Compound	Space group	System	Theory	Remark	Result
MnO5Sc2(001) slab	#11	-	ML-r2SCAN	-	IP 6.48 eV
AuPd3Te8	#12	-	ML-r2SCAN	-	room-temperature resistivity 33.5 uOhm cm
a-Hf0.49Al0.34Ti0.17O1.83	-	-	ML-r2SCAN	a learned potential made the glass	low-frequency dielectric constant 16.9
I-4 Ti3Ge(110) on P-3m1 BaMg2Bi2(0001)	-	-	ML-r2SCAN+rVV10	this method failed a lab check	work of separation 1.60 J m⁻²
C2H5N9O	#13	neutral Va_O, O-rich	ML-r2SCAN	-	formation enthalpy 2.58 eV
PtSbY	#62	neutral Va_Pt, Pt-rich	ML-r2SCAN	-	formation enthalpy 1.34 eV
BeP4Zn	#20	-	ML-r2SCAN+rVV10	-	average electron effective mass 0.52 m_e
B5Sc3Si	#187	-	ML-PBEsol	-	G 155 GPa
MgO6P2	#15	F_O	ML-HSE06	further charges may be stable	ε(+/0) − E_v 4.65 eV
Ac3GaGeS4Te3	#160	-	ML-r2SCAN	-	estimated bandgap energy 1.52 eV
AuMgPd8(10-11) slab	#194	-	ML-RPBE	-	RPBE adsorption energy of O 1.04 eV
InRu3V2	#164	-	ML-r2SCAN	-	G 98 GPa
W	#213	Th at infinite dilution	ML-r2SCAN	-	solution enthalpy referenced to the pure solute element 3.76 eV
O4SiZn2	#62	-	ML-HSE06	without LO-TO splitting	highest-frequency Γ mode without LO–TO splitting 1007 cm^-1
C2/m SrBi2O4(100) on F-43m BAs(111)A, fit 2	-	-	ML-r2SCAN+rVV10 with HSE06 band edges	-	band offset VBM(SrBi2O4) − VBM(BAs) -2.44 eV
a-Si0.86Y0.14OxNy (N/(N+O) = 0.5)	-	-	ML-r2SCAN+rVV10	a learned potential made the glass	gravimetric density 3.16 g/cc
C6Cs2LiN6Rh(10-1) slab	#14	from the bulk band edges	ML-HSE06	-	IP 9.02 eV
Ti(0001)/AlF3(01−12)	-	-	ML-r2SCAN+rVV10 with HSE06 band edges	-	φ_Bn 2.94 eV
BiPd5Si	#123	-	ML-r2SCAN	-	bulk modulus B_0 154 GPa
BaBr2·2H2O	#15	-	ML-HSE06	-	estimated bandgap energy 5.79 eV
Na-doped Ag at 600 K	-	-	ML-r2SCAN	-	grain boundary segregation free energy -0.25 eV
C8Sb2Zr9	#187	-	ML-r2SCAN	-	Drude plasma frequency 3.45 eV
GaInP2(01-11) slab	#156	-	ML-r2SCAN	-	IP 5.33 eV
Nb3Se6N	Cm	-	ML-r2SCAN+rVV10	-	bulk modulus B_0 43.1 GPa